These calculated values have been blurred a little, so none is exact.

We report the approximate r2SCAN (VASP, relaxed) bulk-to-site segregation energy for As for Si in plane 2 (site 1, with 1 Ge and 3 Si as neighbours) at a contact of amorphous Ti0.50(Si,Ge)0.50 on Si0.5Ge0.5, sample 1 as -0.50 eV.
The approximate HSE06 hybrid DFT number for the 3D migration energy barrier Em of interstitial Cu (Cu_i) diffusion in Sc2O3 (scandia) (Ia-3, bixbyite, doubly positive, unpaired electrons: 1) is 0.72 eV.
Note on N_O-F_O in rhombohedral LAO (R-3c): minimum energy found with respect to the nearest pair for charge 0 and defect–defect distance 5.37 Å with approximate r2SCAN meta-GGA is 0.38 eV.
The approximate r2SCAN meta-GGA result for the 3D migration energy barrier Em of interstitial B (B_i) diffusion in ZnTe (zinc telluride) (F-43m, zinc-blende, singly positive) is about 0.7 eV.
Within the approximate HSE06 hybrid DFT approximation, the complex binding energy (positive means attraction) for neutral pair from neutral constituents for H_i-Mg_B in h-boron nitride (P6_3/mmc) takes the value about 5.86 eV.
Approximate r2SCAN+rVV10 with HSE06 band edges puts the valence band offset of PdS2 with respect to AlOCl for 1L-AlOCl/1L-PdS2 (remark: this method failed a lab check: barrier for holes) at 2.37 eV.
In the case of vacancy-mediated Mg diffusion on the Cu sublattice in Cu (copper) (Fm-3m, fcc), the monovacancy formation energy from approximate r2SCAN meta-GGA is about 1.2 eV.
For a system consisting of Y on Hf's site next to Y on Hf's site in HfZrO4 (Pc, an ordered alloy), the approximate HSE06 hybrid DFT complex binding energy (positive means attraction) for neutral pair from neutral constituents is -0.19 eV.
Turning to a substitutional In impurity (Al or Ga site) at the Al0.25Ga0.75N/GaN(0001) interface (impurity sheet density 2.85×10¹⁴ cm⁻²), the approximate r2SCAN meta-GGA shift of the VBO and CBO (Al0.25Ga0.75N − GaN) amounts to about -0.09 eV.
The approximate HSE06 hybrid DFT value of the (2+/3+) defect level above the top of the valence band for Va_Al-Cl_O in α-aluminum oxide (R-3c) (remark: Cl_O–v_Al(+3) can rearrange into a lower defect; Cl_O–v_Al(+2) can rearrange into a lower defect; Cl_O–v_Al can rearrange into a lower defect) is about 0.29 eV.
The approximate r2SCAN+rVV10 with HSE06 band edges data give the valence band offset of MoSTe with respect to ZrSSe for 1L-ZrSSe/1L-MoSTe (remark: unreliable, as it has next to no gap; this method failed a lab check: barrier for holes) as about 1.0 eV.
The approximate HSE06 hybrid DFT prediction for the metastable (2−/−) defect level above the top of the valence band of Sr_Zr-Ga_Zr in m-zirconium dioxide (remark: the host may rearrange around Ga_Zr–Sr_Zr(-1)) is 1.98 eV.
Approximate HSE06 hybrid DFT puts the complex binding energy (positive means attraction) for (Y_Al-Va_N)^3+ formed from Y_Al^0 + Va_N^3+ for Va_N-Y_Al in w-aluminum nitride at 1.21 eV.
The table lists the approximate HSE06 hybrid DFT complex binding energy (positive means attraction) for neutral pair from neutral constituents for Au on Si's site next to Ga on Si's site in diamond cubic Si (Fd-3m) as 1.2 eV.
Within approximate r2SCAN (VASP, relaxed), the shift in the Schottky barrier for electrons for Ga for Si in plane 5 (site 1, with 4 Si as neighbours) at a contact of amorphous Ti0.50Si0.50 on Si, sample 3 comes to 0.83 eV.
Based on approximate r2SCAN+rVV10 with HSE06 band edges, the conduction band offset of CdS with respect to InP for the CdS (110) [F-43m]/InP (110) [F-43m] heterointerface is estimated at -0.45 eV.
The upper bound on the migration barrier in the (2 0 -1) plane that approximate r2SCAN meta-GGA assigns to interstitial H (H_i) diffusion in Al2O3 (aluminum oxide) (C2/m, θ-phase, singly positive) is about 1.29 eV.
What does approximate HSE06 hybrid DFT give for the migration barrier in the (0 0 1) plane of interstitial Cl (Cl_i) diffusion in InGaAs2 (P-4m2, ordered zinc-blende, singly positive)? about 1.2 eV.
